Calculated results with some random noise added

According to approximate HSE06, the Ti_Hf-V_O complex in monoclinic HfO2 has a charge-neutral pair binding energy of 1.02 eV.
According to approximate HSE06, the Sc_Hf-V_O complex in HfZrO4 (Pc) (an ordered alloy) has a binding energy (positive if they attract) (Sc_Hf(0) + v_O(+2) → Sc_Hf–v_O(+2)) of 0.46 eV.